Learned estimates of DFT results for materials that may not exist.

| compound | space group | case | method | remark | result |
|---|---|---|---|---|---|
| CuBr3 | Pmm2 | - | ML-r2SCAN+rVV10 | - | plasma frequency 2.72 eV |
| Pt3MgB | R-3m | - | ML-r²SCAN | - | bulk modulus 183 GPa |
| Sc2ZrWO8 | Cmmm | (100) surface, from the bulk band edges | ML-HSE | - | ionization potential 8.27 eV |
| NiF2 (110) covered by GaPO4 (0001) | - | - | ML-r2SCAN+rVV10 with HSE06 band edges | - | valence offset (film less substrate) -0.24 eV |
| amorphous C64Si23H13 at 2.224 g/cm³ | - | - | ML-r²SCAN | a learned potential made the glass | static dielectric constant 11.7 |
| Mo2CeSbO9 | C2/c | - | ML-GW (G₀W₀@r2SCAN) | - | predicted band gap 2.19 eV |
| Ta2Ba4O9 | P-3m1 | - | ML-r²SCAN | - | bulk modulus 92 GPa |
| Hf6BiTmSi8O32 | Cm | - | ML-r²SCAN | - | shear modulus 80 GPa |